ML estimates for known or invented materials (not simulated directly):

Q: What does ML-r2SCAN+rVV10 with HSE06 band edges give for ML PtTe2 on a RhTe2 electrode (remark: this method failed a lab check)?
A: The n-type Schottky barrier is 0.74 eV.

Task: estimate the ML-r2SCAN+rVV10 result for Rb2YUTe4 (P2/m).
Answer: effective mass of a hole (m*h) 3.07 mₑ

Task: estimate the ML-HSE06 result for KAlF4 (P4/mbm).
Answer: electronic contribution to the dielectric constant 1.92

Task: estimate the ML-r2SCAN with HSE06 band edges result for a substitutional Cl impurity at the S site (Cl_S) in SrHfS3 (Pnma) (at the allowed chemical potentials that minimize its formation energy) (remark: further charges may be stable).
Answer: defect formation energy at mid-gap -0.45 eV

Q: What does ML-r2SCAN give for V2Cd2Cu12O19 (Fm-3m)?
A: The predicted band gap is 0.39 eV.

Task: estimate the ML-r2SCANh result for Sr2Tl2Ge2O7 (P213) (remark: without LO-TO splitting).
Answer: highest phonon wavenumber at q = 0 (without LO–TO splitting) 831 cm^-1

Q: What does ML-r2SCAN+rVV10 with HSE06 band edges give for P63/mmc La(0001) on P63/mmc BaAgSb(10-10) (remark: this method failed a lab check)?
A: The n-type Schottky barrier is 0.39 eV.

Q: What does ML-r2SCAN give for Nb7GeAs7O37 (P21/m)?
A: The elastic shear modulus is 53 GPa.

Task: estimate the ML-r2SCAN result for CaAg2Zn (Cmcm).
Answer: bare plasma frequency ωpl 5.28 eV

Task: estimate the ML-r2SCAN+rVV10 result for non-crystalline (B2O3)0.408(SiO2)0.592 (remark: a learned potential made the glass).
Answer: mass density (ρ) 2.05 g/cm³

Task: estimate the ML model of a learned potential result for non-crystalline (SiO2)0.913(Al2O3)0.049(Y2O3)0.038.
Answer: mass density (ρ) 2.40 g/cm³

Task: estimate the ML-HSE06 + SOC result for the In0.4375Ga0.5625As0.625P0.375/AlP0.75As0.25 heterojunction on a (001) GaAs substrate (remark: this method failed a lab check).
Answer: valence band offset Ev(In0.4375Ga0.5625As0.625P0.375) − Ev(AlAs0.25P0.75) 0.75 eV

Q: What does ML-r2SCAN give for Ca15Lu16Zn10Ge30C5 (I41md)?
A: The ΔEf is -0.67 eV per atom.

Task: estimate the ML-r2SCAN, quasi-harmonic to first order result for Al6Ge2Mo5N17 (Pm-3m).
Answer: direction-averaged linear expansion coefficient αL(300 K) computed with the r2SCAN functional 5.8 ppm/°C

Task: estimate the ML-HSE06 result for C9H11Br2NO5 (P-1).
Answer: predicted band gap 3.91 eV

Q: What does ML-r2SCAN+rVV10 give for TlRb3Cl4 (P2/c)?
A: The predicted band gap is 4.57 eV.

Task: estimate the ML-HSE06 result for C7H6ClFN2S (P-1).
Answer: predicted band gap 3.99 eV

Task: estimate the ML-HSE06 result for a Ba antisite on the Te site (Ba_Te) in BaBeTe2 (I-42d) (remark: further charges may be stable).
Answer: trap level Et − Ev (0/−) 1.87 eV

Q: What does ML-r2SCAN+rVV10 give for a cubic BaSe(100)/cubic PtP2(110) stack (remark: this method failed a lab check)?
A: The interfacial work of separation is 0.65 J m⁻².

Task: estimate the ML-r2SCAN result for Al2PPt10S7 (Cm).
Answer: compression modulus 150 GPa

Task: estimate the ML-r2SCAN result for a HfAs2C(0001) slab (P63/mmc).
Answer: surface formation energy 0.16 J m⁻²

Task: estimate the ML-r2SCAN result for a Zr2NbGe2(201) slab (P4/mbm).
Answer: surface formation energy 1.96 J m⁻²

Task: estimate the ML-r2SCAN result for ZnIn2S4 (Fd-3m) (at 300 K).
Answer: isotopically pure lattice thermal conductivity 6.7 W/(m·K)

Task: estimate the ML-r2SCAN result for a Sr2CaHf3O9(110) slab (P4/mmm).
Answer: VBM depth below vacuum 5.86 eV

Task: estimate the ML-r2SCAN result for a neutral Ga vacancy defect (Vac_Ga) in CaNp3Ga2Bi10 (Pmmm) (Ga-rich conditions).
Answer: ΔEf 0.43 eV

Q: What does ML-r2SCAN give for a Tl2PbSnF6(010) slab (P1) (from the bulk band edges)?
A: The VBM depth below vacuum is 5.69 eV.

Task: estimate the ML model of the study of a defect (r2SCAN, against HSE06's band edges) result for a substitutional In impurity at the Sn site (In_Sn) in Be2SnSiAs4 (I-4) (remark: further charges may be stable).
Answer: formation energy of the defect with the Fermi level at mid-gap, under growth conditions that favour it -0.01 eV

Q: What does ML-r2SCAN give for Mg and Be on each other's sites in Mg3BeS4 (P-43m) (charge: 0)?
A: The formation energy of a close antisite pair is -0.19 eV.

Q: What does ML-r2SCAN give for Na2O2 (Pbca)?
A: The predicted band gap is 2.95 eV.

Task: estimate the ML-r2SCAN result for MgMn12Al7S (Amm2).
Answer: elastic shear modulus 60 GPa

Q: What does ML-PBEsol give for Hf4TiGe5 (I4/m)?
A: The elastic shear modulus is 65 GPa.

Task: estimate the ML-r2SCAN+rVV10 with HSE06 band edges result for the cubic Si(100)/rhombohedral Bi2Se3(0001) heterojunction.
Answer: valence band offset Ev(Si) − Ev(Bi2Se3) 0.27 eV